All results below come from a machine-learned surrogate that estimates what the named method would give; none is a calculation or measurement. Some random noise has been added.

ML-predicted HSE06 puts the pairing energy (neutral pair from neutral constituents, energy cost of separating the pair) for a zinc substitutional next to a niobium substitutional (ZnGe–NbGe) in α-Ge at 1.0 eV.
Question: For the Cr (110)/Fe2P-type Pd₂Si (112̄1) junction incorporating F at 9.4 atoms per nm² (remark: this method has passed no lab check, and failed one on pairs that react), what is the film-substrate work of separation (including relaxation, with the impurity remaining on the surface where it is more stable) in ML-predicted r²SCAN+rVV10? Answer: 0.7 J m⁻².
The entry for the Co (0001)/rock salt-type BaO (001) boundary decorated with C at a coverage of 2/3 ML (remark: this method failed a lab check: a work of adhesion's change between two substrates) records the ML-predicted r²SCAN+rVV10 relaxed interfacial work of separation as 1.2 J m⁻².
For reference, the ML-predicted HSE06 complex binding energy (positive if bound) for neutral pair from neutral constituents for a defect pair of a selenium substitutional on carbon and interstitial niobium in zinc-blende silicon carbide is about -0.1 eV.
In the case of a film of In (101) on rock salt-type ZrC (110) with C at an areal density of 7.5 nm^-2 at the interface (remark: this method has passed no lab check, and failed one on pairs that react), the work of separation (relaxed separated slabs minus the joined interface, per unit area, with the impurity on its preferred side) from ML-predicted r²SCAN+rVV10 is 0.6 J m⁻².
Going by ML-predicted HSE06, the E_b (positive means attraction) for neutral defects for the Ag-Cr pair (Ag_Si–Cr_Si) in Si should be 0.8 eV.
In ML-predicted r²SCAN, the separation energy per unit area (after relaxation, impurity kept on the side that minimizes the energy) associated with a layer of Fe (110) on a substrate of ZrO₂ (001) (baddeleyite type) with 1.3e15 Cl atoms per square centimetre sandwiched between them (remark: not checked against measurements) is 0.0 J m⁻².
For the ZrGe₂ (C49)/Ge (001) interface with substitutional As (remark: an idealized interface), the segregation energy (final minus initial energy as the dopant leaves the semiconductor interior for the best interface site) at the ML-predicted r²SCAN level of theory is about -1.2 eV.
The value we adopt for the ML-predicted HSE06 binding energy E_b (positive if bound) for neutral defects of the copper-cadmium pair (Cu_i–Cd_Ca) in cubic calcium difluoride (Fm-3m, no. 225) is 1.6 eV.
In this work, the best-site segregation energy (interface minus semiconductor interior) for an extra S atom between lattice sites at the interface of B₀.₉Hf₀.₁O₁.₅₅ on Si (001) (remark: an idealized interface; a learned potential made the glass) at the ML-predicted r²SCAN level is -2.57 eV.
The ML-predicted HSE06 result for the binding energy of the complex (neutral pair from neutral constituents, > 0 is attractive) of W on Si's site next to interstitial Mo in diamond cubic Si (Fd-3m) is 2.3 eV.
For substitutional As placed at the PtZn-on-Si (001) interface (remark: an idealized interface), we find the ML-predicted r²SCAN minimum segregation energy (interface minus semiconductor interior, at the most favourable site) to be -0.97 eV.
